Values estimated by a neural network for possibly hypothetical materials (not first-principles results)

With ML-r2SCAN+rVV10 with HSE06 band edges, we obtain for the PbWO₄(001)–Nb(110) interface an electron barrier of 1.2 eV.

Calculations on GaAs/In0.125Al0.3125Ga0.5625As on GaAs(110) with ML-HSE06 with spin–orbit coupling (remark: this method failed a lab check) yield an electron barrier from the first layer into the second of 0.2 eV.